These calculated values have been blurred a little, so none is exact.

We consider the interface of InAs1−xPx (x = 0.875) with InxGa1−xAs (x = 0.5) grown on InAs0.125P0.875(001), for which the approximate HSE06 + spin-orbit coupling band offset CBM(second layer) − CBM(first layer) is -0.11 eV.
According to approximate HSE, the (0/-1) thermodynamic transition level below the conduction band edge for La on Zr's site next to a vacancy of O in HfZrO4 (Pc, an ordered alloy) equals about 0.92 eV.
Entry for interstitial Mo (Mo_i) diffusion in zinc-blende boron arsenide (F-43m, charge state +1, unpaired electrons: 1) (remark: If the spin changes on the way, to 3 unpaired electrons, the barrier in r2SCAN could be as low as 3.10 eV; If the spin changes on the way, to 3 unpaired electrons, the barrier in HSE06 could be as low as 3.05 eV): approximate r²SCAN Em (3D) = about 3.24 eV.
For the Ca_Ga–Be_Ga pair in hexagonal gallium(III) nitride, the complex binding energy for neutral pair from neutral constituents (energy cost of separating the pair) at the approximate HSE level of theory is 1.32 eV.
Question: For Ge replacing Al or Ga at the interface of Al0.5Ga0.5As grown on GaAs(001) (1.56×10¹⁴ cm⁻²), what is the E(Ga site, bulk GaAs) − E(main interface site) in approximate HSE? Answer: about 0.0 eV.
The approximate HSE06 + spin-orbit coupling number for the ΦBn shift of a-Ni0.50Si0.50/Si interface model 4 with S_Si in plane 3 (site 2, 4 Si in the first shell) is about -1.18 eV.
Applied to the V_Ga–Be_Ga pair in beta-gallium(III) oxide (C2/m) (remark: Be_Ga–v_Ga(0) can rearrange into a lower defect; Be_Ga–v_Ga can rearrange into a lower defect; v_Ga(+1) can rearrange into a lower defect; the host may rearrange around v_Ga(+1); v_Ga can rearrange into a lower defect), approximate r²SCAN gives the complex binding energy for Be_Ga (q = -1) + V_Ga (q = +1) ⇌ (Be_Ga–V_Ga) (q = 0) (energy cost of separating the pair) as -0.1 eV.
For reference, the approximate HSE complex binding energy for Li_Ga (q = -2) + Zr_Ga (q = +1) ⇌ (Li_Ga–Zr_Ga) (q = -1) (energy cost of separating the pair) for the Zr_Ga–Li_Ga pair in β-gallium(III) oxide (C2/m) is 1.15 eV.
What does approximate HSE06 (Ansatz, on a learned potential's structure, mesh ang: 24) give for the mean segregation energy ΔE_seg per point defect of a Σ5(310) grain boundary in Mo with O for its tight atom? -2.7 eV.
For a system consisting of the junction between the In0.5Al0.5As layer and the underlying (001)-oriented In0.5Ga0.5As, the approximate HSE band offset CBM(In0.5Al0.5As) − CBM(In0.5Ga0.5As) is about 0.65 eV.
[approximate r²SCAN] The energy of the highest-lying transition state in which the impurity atom moves for diffusion of the Sc_Zn-V_Zn complex in zinc-blende ZnS (F-43m, charge state -1) is about 0.2 eV.
If you need the energy of the highest-lying transition state in which the impurity atom moves for Cl migration by the vacancy mechanism in HfSiO4 (I41/amd, zircon-type, on O's site, paired with a vacancy of O, charge +1) (remark: At the highest saddle the closed shell isn't the lowest electronic state), approximate HSE gives 3.81 eV.
In approximate LDA (VASP, on a learned potential's structure), the mean segregation energy ΔE_seg per point defect associated with a (20-21) boundary between ruthenium grains with interstitial oxygen impurities in cavities 1 and 3 is -1.13 eV.
When diffusion of the Ta_Ni-V_Ni complex in fcc nickel (Fm-3m) is treated with approximate r²SCAN, the dopant–vacancy binding energy (positive for a bound pair) is 0.13 eV.
If approximate r²SCAN+rVV10 with HSE06 band edges is used for the γ′-Cu3Al(021)/rhombohedral Sb2TeSe2(0001) interface (remark: this method failed a lab check: a barrier's change between two metals on one substrate), the resulting Schottky barrier Φp is about 0.7 eV.
This section concerns the Mg_Al–Ca_Al pair in α-aluminum oxide (remark: the host may rearrange around Ca_Al–Mg_Al(+1)), whose (+1/0) thermodynamic transition level above the valence band edge in approximate r²SCAN is 0.21 eV.
[approximate r²SCAN] The dopant–vacancy binding energy (positive for a bound pair) for diffusion of the Pt_Ti-V_Ti complex in hcp titanium (P6_3/mmc) is about 0.15 eV.
